Estimated by a model fitted to DFT

* LuPd(111) [Pm-3m]/SrMg(100) [Pm-3m] interface: ML-predicted r²SCAN+rVV10 work of separation per unit area 2.37 J/m2